amorphous Si0.83Sc0.17Ox
functional: ML-DFT-r2SCAN
remark: a learned potential made the glass
formation energy: -3.0 eV/atom

FeSbS in P21/c, As on S's site
functional: ML-r2SCAN with HSE06 band edges
remark: further charges may be stable
transition level above valence band (0/-1): 0.6 eV

Tm8Si3C3O24 in P1, at 300 K
functional: ML-DFT-r2SCAN
isotopically pure lattice thermal conductivity: 2.6 W/(m K)

Zn2SiS3 in Cmc21, sulfur antisite on the silicon site (SSi), in the growth that favours it most
functional: ML-r2SCAN with HSE06 band edges
remark: further charges may be stable
formation energy with Fermi level in mid gap: 3.2 eV

Y-Mo-Rh-Ga compound YMoRh4Ga2 in P4/mmm
functional: ML-DFT-r2SCAN
estimated band gap: 0.0 eV

Ni6SiO8 in Cmcm, (010) facet
functional: ML-DFT-r2SCAN
ionization potential: 5.3 eV

V3Mn2Hf6Sr3Ge4 in P-42m
functional: ML-DFT-r2SCAN
plasma frequency: 2.1 eV

PdS2 monolayer contacted by WSi2(110)
functional: ML-r2SCAN+rVV10 with HSE06 band edges
remark: this method failed a lab check
electron barrier: 0.7 eV

solid solution of iodine in silver at a temperature of 550 K
functional: ML-DFT-r2SCAN
free energy of segregation to grain boundaries: -0.6 eV

Sr-Pd compound SrPd3 in I4/mmm, (100) facet
functional: ML-DFT-r2SCAN
surface energy: 1.1 J/m2

InSeO3Cl in Pbca
functional: ML-r2SCAN and r2SCAN+rVV10
static dielectric constant: 8

Si(001) contacted by Pd, with S segregated at the interface
functional: ML-DFT-r2SCAN
interface energy: -3.6 J/m²

LaYZrO5 (lanthanum yttrium zirconium oxide) in R32, zirconium monovacancy (VZr), in the growth that favours it most
functional: ML-r2SCAN with HSE06 band edges
remark: further charges may be stable
formation energy with Fermi level in mid gap: 2.2 eV

amorphous S0.86Sb0.07Si0.07
functional: ML-r2SCAN+D3
remark: a learned potential made the glass
formation energy: -0.1 eV/atom

a-Ge0.9Zr0.1O2/4H-SiC
functional: ML-r2SCAN with hybrid band edges
remark: a learned potential made the glass; this method failed a lab check
electron barrier: 0.2 eV

amorphous Si0.76La0.16Ge0.08Ox
functional: ML-r2SCAN+rVV10
remark: a learned potential made the glass
Young's modulus: 64 GPa